| Formula | Method | Remark | Hole barrier from the first layer into the second [eV] |
|---|---|---|---|
| In0.0625Al0.9375As0.5P0.5/MgS0.25Se0.4375Te0.3125 interface on Ge(110) | ML-HSE06 with spin–orbit coupling | this method failed a lab check | 0.38 |
| Si0.875Sn0.125/Si0.1875Ge0.8125 on Si(110) | ML-HSE06 with spin–orbit coupling | this method failed a lab check | -0.35 |
| AlP/GaSb interface on GaAs(001) | ML-HSE06 with spin–orbit coupling | this method failed a lab check | -1.97 |
| Al0.1875Ga0.8125P/Al0.375Ga0.625As0.625P0.375 on Al0.5Ga0.5As(001) | ML-HSE06 with spin–orbit coupling | this method failed a lab check | -0.07 |
| Ga0.5625In0.4375As/In0.5Ga0.5As0.9375P0.0625 interface on InP(110) | ML-HSE06 with spin–orbit coupling | this method failed a lab check | 0.03 |
| InSb/Ga0.5Al0.5Sb interface on CdSe0.25Te0.75(001) | ML-HSE06 with spin–orbit coupling | this method failed a lab check | 0.21 |
| Ga0.6875In0.3125As/In0.125Ga0.875P0.875Sb0.125 interface on GaAs(001) | ML-HSE06 with spin–orbit coupling | this method failed a lab check | 0.25 |
| Zn0.5625Mg0.4375S0.6875Se0.3125/In0.0625Al0.625Ga0.3125As interface on GaP0.9375Sb0.0625(110) | ML-HSE06 with spin–orbit coupling | this method failed a lab check | -1.65 |
| GaSb/In0.6875Al0.3125P0.5Sb0.5 interface on In0.8125Ga0.1875P(001) | ML-HSE06 with spin–orbit coupling | this method failed a lab check | 0.60 |
| In0.3125Ga0.6875As0.75P0.25/Ga0.0625Al0.9375As interface on InP(001) | ML-HSE06 with spin–orbit coupling | this method failed a lab check | 0.38 |
| Ga0.5In0.5Sb/AlAs interface on Al0.6875Ga0.3125P(001) | ML-HSE06 with spin–orbit coupling | this method failed a lab check | 1.94 |
| Ga0.5625Al0.4375As/InP interface on InP(001) | ML-HSE06 with spin–orbit coupling | this method failed a lab check | 0.38 |